# Values estimated by a neural network for materials that may not exist (not calculations)

Task: estimate the ML-r2SCAN + spin-orbit coupling result for ordered Na2CaCeTe0.5S3.5 (space group No. 1).
Answer: conduction band spin splitting parameter αc 0.1021 eV Å

Task: estimate the ML-r2SCAN + spin-orbit coupling result for N6H4Cl2 (space group No. 14).
Answer: conduction band spin splitting parameter αc 0.0000 eV Å

Q: What does ML-r2SCAN + spin-orbit coupling give for Cs2NaFe3N3 (space group No. 42)?
A: The conduction band spin splitting parameter αc is 0.0829 eV Å.

Q: What does ML-r2SCAN + spin-orbit coupling give for C4H10Co2Cs2O12P4 (space group No. 14)?
A: The conduction band spin splitting parameter αc is 0.0000 eV Å.

Task: estimate the ML-r2SCAN + spin-orbit coupling result for AlGa2Te3 (space group No. 12).
Answer: conduction band spin splitting parameter αc 0.0000 eV Å

Task: estimate the ML-r2SCAN + spin-orbit coupling result for ordered K0.5Na0.5Sr2TlBr6 (space group No. 147).
Answer: conduction band spin splitting parameter αc 0.0000 eV Å

Task: estimate the ML-r2SCAN + spin-orbit coupling result for Ba2AlH7 (space group C2/c).
Answer: conduction band spin splitting parameter αc 0.0000 eV Å

Task: estimate the ML-r2SCAN + spin-orbit coupling result for Rb(H2Se)(SeH) (space group No. 164).
Answer: conduction band spin splitting parameter αc 0.0000 eV Å

Q: What does ML-r2SCAN + spin-orbit coupling give for RbKZnI4 (space group No. 11)?
A: The conduction band spin splitting parameter αc is 0.0000 eV Å.

Q: What does ML-r2SCAN + spin-orbit coupling give for Ba5La5Sc2Al3S20 (space group No. 2)?
A: The conduction band spin splitting parameter αc is 0.0000 eV Å.

Task: estimate the ML-r2SCAN + spin-orbit coupling result for Sr2AgNpO6 (space group No. 12).
Answer: conduction band spin splitting parameter αc 0.0000 eV Å

Task: estimate the ML-r2SCAN + spin-orbit coupling result for Na4PbBr6 (space group No. 63).
Answer: conduction band spin splitting parameter αc 0.0000 eV Å

Q: What does ML-r2SCAN + spin-orbit coupling give for Rb2Zr2O5 (space group No. 52)?
A: The conduction band spin splitting parameter αc is 0.0000 eV Å.

Q: What does ML-r2SCAN + spin-orbit coupling give for AgIn2AsSe2 (space group No. 119)?
A: The conduction band spin splitting parameter αc is 0.3773 eV Å.

Task: estimate the ML-r2SCAN + spin-orbit coupling result for CH6N2OS (space group P21/c).
Answer: conduction band spin splitting parameter αc 0.0000 eV Å

Q: What does ML-r2SCAN + spin-orbit coupling give for KBaLaBr6 (space group No. 12)?
A: The conduction band spin splitting parameter αc is 0.0000 eV Å.

Q: What does ML-r2SCAN + spin-orbit coupling give for Sr6Ca2MgSe9 (space group P21)?
A: The conduction band spin splitting parameter αc is 0.0592 eV Å.

Q: What does ML-r2SCAN + spin-orbit coupling give for KBa4Sb3O12 (space group No. 229)?
A: The conduction band spin splitting parameter αc is 0.0000 eV Å.

Task: estimate the ML-r2SCAN + spin-orbit coupling result for MgCu2(BO3)2 (space group P-3).
Answer: conduction band spin splitting parameter αc 0.0000 eV Å

Q: What does ML-r2SCAN + spin-orbit coupling give for MoSe4 (space group No. 1)?
A: The conduction band spin splitting parameter αc is 0.1619 eV Å.

Q: What does ML-r2SCAN + spin-orbit coupling give for K3SnHMo2O6Br2 (space group No. 2)?
A: The conduction band spin splitting parameter αc is 0.0000 eV Å.

Q: What does ML-r2SCAN + spin-orbit coupling give for Ba2MgCr3O12 (space group R-3m)?
A: The conduction band spin splitting parameter αc is 0.0000 eV Å.

Task: estimate the ML-r2SCAN + spin-orbit coupling result for KBeFeCl4 (space group No. 19).
Answer: conduction band spin splitting parameter αc 0.0621 eV Å

Task: estimate the ML-r2SCAN + spin-orbit coupling result for Ba2AlGeP (space group No. 11).
Answer: conduction band spin splitting parameter αc 0.0000 eV Å